Surrogate-model predictions

| crystal | symmetry | system | theory | result |
|---|---|---|---|---|
| monoclinic HfO2 | - | nearest-neighbour pair of the Nb-on-Hf substitution and As occupying one Hf site | surrogate HSE06 | pair binding energy (As_Hf(-2) + Nb_Hf(-1) → As_Hf–Nb_Hf(-3)) 0.1 eV |
| 2H-MoS2 | - | complex of Ti substituting for Mo and a K_i interstitial | ML-HSE06 | binding energy in the neutral charge state 1.81 eV |
| HfZrO4 | Pc | substitutional Ag on the Hf site directly beside substitutional F on the O site, an ordered alloy | surrogate HSE06 | binding energy (positive if they attract) (Fermi level at the conduction band's bottom) 0.73 eV |
| monoclinic ZrO2 | - | C on Zr's site next to interstitial H | estimated HSE06 | complex binding energy, C_Zr(+2) + H_i(+1) → C_Zr–H_i(+3) 0.91 eV |
| silicon | - | Pd on Si's site next to interstitial F | ML-estimated HSE06 | defect-pair binding energy for Pd_Si(-1) + F_i(+1) → Pd_Si–F_i(0) 1.05 eV |
| β-Ga2O3 | - | Ni interstitial beside Be at a Ga site | ML-predicted HSE06 | binding energy (attraction positive) for Be_Ga(-1) + Ni_i(+1) → Be_Ga–Ni_i(0) 1.06 eV |
| bulk hexagonal BN | - | nearest-neighbour configuration of La occupying one B site and one B atom in place of a host N atom | ML-predicted HSE06 | complex binding energy for total charge +3 3.47 eV |
| zinc-blende GaAs | F-43m | Cl_i interstitial beside F substituting for As | ML-predicted HSE06 | charge-neutral pair binding energy 1.9 eV |
| 4H-SiC | P63mc | nearest-neighbor pair of sulfur on the carbon site and nickel replacing a carbon atom | ML-predicted HSE06 | charge-conserving binding energy for Ni_C(-1) + S_C(+1) → Ni_C–S_C(0) 1.74 eV |
| α-quartz SiO2 | - | Hf on the Si site beside a Ba_Si substitution | estimated HSE06 | reaction energy gain for Ba_Si(-1) + Hf_Si(0) → Ba_Si–Hf_Si(-1) 0.65 eV |
| rutile GeO2 | - | nearest-neighbor pair of a Ga_Ge substitution and C in place of one O atom | estimated HSE06 | E_B (neutral) 1.99 eV |
| cuprite Cu2O | - | Ca on Cu's site next to Na on Cu's site | surrogate HSE06 | pair binding energy for a Fermi level at mid-gap 0.19 eV |